Within ML-r2SCAN, a neutral Lu vacancy in cubic Lu3AgN (Pm-3m) (Lu-rich growth conditions) is found to have a defect formation energy of 2.10 eV.